Machine-learning estimates, not calculations

Lutetium on the hafnium site paired with a nitrogen atom occupying an oxygen site in monoclinic HfO2 was studied in ML-HSE06, where its binding energy when E_F lies at the conduction band's bottom equals -0.42 eV.